Neither calculated nor measured, every value below is a machine-learned model's estimate of what the named method would find. Some random noise has been added.

For the O_i–Te_O center in wurtzite BeO (P63mc, hexagonal), the binding energy (positive if they attract) (between neutral defects) expected from estimated HSE06 hybrid DFT is 1.0 eV.
Turning to the W–Ta complex (W<sub>i</sub>–Ta<sub>Ge</sub>) in α-germanium, the estimated HSE06 hybrid DFT binding energy (positive if bound) for neutral defects amounts to 1.9 eV.
What does estimated HSE06 hybrid DFT give for the pairing energy for neutral defects (positive means attraction) of the Al(Ge)-N(Ge) complex in diamond-cubic germanium (Fd-3m, #227)? 1.7 eV.
We report the estimated HSE06 hybrid DFT interstitial-to-cluster binding energy for one Fe atom in an interstitial position held at the Al2V complex in diamond-cubic Ge (Fd-3m) (remark: all defects neutral) as 2.9 eV.
Next is the complex formed by S replacing Ge and vanadium replacing Ge in zinc-blende Si0.5Ge0.5 (ordered arrangement of the alloy atoms), where estimated HSE06 hybrid DFT puts the pair binding energy (positive if bound) for neutral defects at about 0.86 eV.
Turning to interstitial Li at the Cr3Si/Si(001) interface (remark: an idealized interface), the estimated r2SCAN meta-GGA best-site segregation energy (interface minus semiconductor interior) amounts to -0.51 eV.
The short answer is that the estimated HSE06 hybrid DFT E_b (neutral pair from neutral constituents, isolated defects minus complex) for a platinum interstitial paired with palladium incorporated on the silicon sublattice (Ptᵢ–Pd(Si)) in β-Si₃N₄ (P6₃/m) is 5.2 eV.
We consider interstitial Ag added to a vacant site bordered by two Se in substitutional positions in α-Ge (remark: all defects neutral), for which the estimated HSE06 hybrid DFT incremental interstitial binding energy is about 2.75 eV.
Question: For Mo2C(111) covered first with 9.2e14 atoms/cm² of F and then with Mg(0001) (remark: this method has passed no lab check, and failed one on pairs that react), what is the relaxed separation work (lower of the values for leaving the impurity on the film or on the substrate) in estimated r2SCAN+rVV10? Answer: 2.0 J/m².
The table lists the estimated r2SCAN+rVV10 relaxed work of separation (cost per unit area of detaching the film, with the impurity on the more favourable face) for Ag(111) bonded to OsO2(101) with N at 8.2 atoms per nm² in between (remark: this method has passed no lab check, and failed one on pairs that react) as about 0.57 J/m².
For one Si atom in place of a host Ge atom where HfAl3 meets Ge(110) (remark: an idealized interface), we find the estimated r2SCAN meta-GGA best-site segregation energy to be about 0.1 eV.
The short answer is that the estimated HSE06 hybrid DFT binding energy for neutral pair from neutral constituents (positive if bound) for Au$_{i}$-Ta$_{i}$ in cassiterite (SnO$_{2}$) is 1.5 eV.
What does estimated r2SCAN meta-GGA give for the segregation energy (minimum dopant energy over interface sites minus its energy within the semiconductor) of an interface between Pd and Ge(001) containing one vanadium atom in an interstitial position (remark: an idealized interface)? -2.0 eV.
If estimated HSE06 hybrid DFT is used for the complex formed by As replacing O and B replacing In in bixbyite diindium trioxide, the resulting binding energy of the complex (neutral pair from neutral constituents, energy released on pairing) is 1.19 eV.
When Cu(001)/W2C(111) with 1.2e15 atoms/cm² of H between film and substrate (remark: not checked against measurements) is treated with estimated r2SCAN meta-GGA, the work of separation after relaxation is about 1.9 J/m².
Next is a lanthanum–copper defect pair (La_Si–Cu_i) in silicon, where estimated HSE06 hybrid DFT puts the Eb (isolated defects minus complex) for neutral pair from neutral constituents at 2.3 eV.
Within estimated r2SCAN meta-GGA, the relaxed separation energy per unit area for Pd(001) on PdCoO2(01-12) with 0.44 ML of S between them (remark: not checked against measurements) comes to about 0.38 J/m².
